ML-r2SCAN meta-GGA gives SrMg8Cd7O16 in P-1 (temperature: 300) a mean lattice thermal conductivity with one isotope of each element at 300 K by the Boltzmann equation in r2SCAN of 4.1 W/(m K).

ML-r2SCAN+U predicts that Cu3MgGe2O8 in P43212 has a shear modulus of 66 GPa.

ML-r2SCAN meta-GGA predicts that the (01-18) Hg2InNbO6 surface in R-3 (from the bulk band edges) has an ionization potential of 6.72 eV.

ML-r2SCAN meta-GGA predicts that amorphous Y0.62Hf0.38O1.23N0.31 (remark: a learned potential made the glass) has a static dielectric constant of 20.3.

ML-r2SCAN+rVV10, without spin-orbit coupling, over all directions predicts that HfThTiO6 in P42/mnm has a mean electron mass of 4.1 electron masses.

ML-r2SCAN+rVV10 gives ZnGe4Sb2Cl2F18 in P-1 a hole mass of 5.1 m_e.

ML-r2SCAN+rVV10 predicts that amorphous Al0.55Si0.45O0.99N0.49 (remark: a learned potential made the glass) has a density of 2.93 g/cm³.

ML-HSE06, on the structure from r2SCANh gives Cs2BeZn3Si5Sb10 in Pm an electronic permittivity in HSE06 of 10.9.

ML-r2SCAN+rVV10 predicts that amorphous SnO2–Ga2O3–ZnO (69 mol% SnO2, 14.9 mol% Ga2O3, 16.1 mol% ZnO) (remark: a learned potential made the glass) has a formation energy of -1.79 eV/atom.

ML-r2SCAN meta-GGA predicts that the (221) surface of MgNb2B2 in P4/mbm has a work function of 3.93 eV.

ML-r2SCAN meta-GGA gives Li2Mg2W2O9 in P3c1 (temperature: 300) a mean lattice thermal conductivity with one isotope of each element at 300 K by the Boltzmann equation in r2SCAN of 4.4 W/(m K).

ML-r2SCAN and r2SCAN+rVV10 predicts that K2CuNbS4 in Fddd has an electronic permittivity of 4.32.

ML-HSEsol predicts that Cs3GaSe3 in P3121 has a static permittivity of 7.8.

an ML model of a dielectric-dependent hybrid + SOC gives the interface of KNbO3 with PbSnO3, pseudomorphic on SrTiO3(001) (remark: this method failed a lab check) a hole barrier from the first layer into the second of -0.56 eV.

ML-r2SCAN+rVV10 with HSE06 band edges predicts that single-layer PtTe2/PtTe (remark: this method failed a lab check) has an electron barrier of 0.79 eV.

ML-r2SCAN meta-GGA predicts that the (121) SrFeCo surface in Imma has a surface energy of 0.67 J/m².

ML-r2SCAN meta-GGA predicts that the (213) Nb4Al8Os3Pd surface in I4/mmm has a work function of 4.34 eV.

ML-r2SCAN meta-GGA predicts that alpha-La3Al11 has a bulk modulus of 72 GPa.

ML-r2SCAN meta-GGA predicts that the largely disordered Be3Pt/a-ZrO2 interface, interfacial oxygen 4.5 nm⁻² (remark: a learned potential made the glass) has a unrelaxed work of separation of 4.12 J/m².

ML-r2SCAN meta-GGA gives the (10-12) surface of Ti3Ga2C2 in P-3m1 a work function of 3.83 eV.

ML-r2SCAN+rVV10 predicts that PtCuBi2 in P4/nmm has a shear modulus of 19.0 GPa.

ML-r2SCAN meta-GGA predicts that the (010) Ca2Mg3Au2Al surface in Cm has an adsorption energy of H2O by r2SCAN of -0.95 eV.

ML-r2SCAN meta-GGA gives the (100) Li2ZrGeS4 surface in P2/m an ionization potential of 4.73 eV.

ML-BEEF-vdW gives YPt5Ga2 in I4/mmm a predicted band gap of 0.00 eV.

ML-r2SCAN meta-GGA gives Ca2CdO3 in Cc a static permittivity of 8.5.

ML-r2SCAN meta-GGA predicts that neutral V_Ho in HoAlO3 in R-3c (under holmium-rich conditions) has a defect formation energy of 13.85 eV.

ML-BEEF-vdW predicts that BaAuIn in P-62m has a predicted band gap of 0.00 eV.

ML-r2SCAN meta-GGA predicts that amorphous SiO2/HfO2 with a mixed-oxide dipole layer (50% Mg, 50% Lu) (remark: a learned potential made the glass; this method failed a lab check; the HfO2 is largely crystalline) has a threshold shift of -0.283 V.

ML-r2SCAN meta-GGA predicts that ScAg2Sb in P4/mmm has a plasma frequency of 4.14 eV.

ML-r2SCAN with HSE06's shift gives amorphous Si36Nb7Te57 (remark: a learned potential made the glass; this method failed a lab check) a predicted Tauc gap of 1.12 eV.

ML-r2SCAN meta-GGA gives La3O2Al7 in R-3m a shear modulus of 59 GPa.

ML-RPBE gives the (111) U2Ir21B6 surface in Fm-3m an adsorption energy of H by RPBE of -0.51 eV.